A fitted model's guesses for known or invented materials (not calculations).

With ML-r²SCAN, we obtain for DyAl$_{2}$In$_{2}$Cu$_{4}$Ru$_{2}$ [C2/m] a lowest plasmon energy ħω_pl of 14.7 eV.
With ML-r²SCAN, we obtain for BaLa$_{2}$Ni$_{4}$Au$_{2}$ [C2/m] a lowest plasmon energy ħω_pl of 10.6 eV.
With ML-r²SCAN, we obtain for Ba$_{3}$Au$_{2}$Al [Ibam] a lowest plasmon energy ħω_pl of 8.0 eV.
With ML-r²SCAN, we obtain for Pr$_{6}$In$_{9}$Ir$_{4}$PtRh$_{2}$ [P-62m] a lowest plasmon energy ħω_pl of 12.9 eV.
Calculations on La2Zn3Ga3 [Pmmm] with ML-r²SCAN yield a lowest plasmon energy ħω_pl of 12.8 eV.
Calculations on Ba4La3Mg2Al4Ru7 [P-1] with ML-r²SCAN yield a lowest plasmon energy ħω_pl of 10.9 eV.
With ML-r²SCAN, we obtain for Ti$_{4}$SrTe$_{3}$ [I4/mmm] a lowest plasmon energy ħω_pl of 16.2 eV.
Calculations on NbNi$_{3}$Zn$_{2}$ [P4/mmm] with ML-r²SCAN yield a lowest plasmon energy ħω_pl of 14.0 eV.